Machine-learning estimates, not calculations

polar orthorhombic HfO2 [Pca21], Cr at an interstitial site immediately neighbouring the Zr-on-Hf substitution
functional: ML-estimated HSE06
binding energy (positive if they attract) (Zr_Hf(0) + Cr_i(-1) → Zr_Hf–Cr_i(-1)): 0.16 eV

Ge [Fd-3m], Mn on interstitial sites in charge state 0, diamond-cubic
functional: estimated HSE06
migration enthalpy: 0.31 eV

4H-SiC, single Co interstitial with Ga at a site normally held by Si as its nearest neighbour
functional: ML-HSE06
charge-conserving binding energy for Ga_Si(-1) + Co_i(+1) → Ga_Si–Co_i(0): 0.75 eV

ZrSiO4 [I41/amd], La_int, q = +3, zircon-type
functional: ML-estimated r2SCAN
kinetic barrier to long-range diffusion: 1.39 eV